Does anyone have the ML-estimated volume per atom of Ag₂ZnS₂ handy?
It's 18.99 Å³.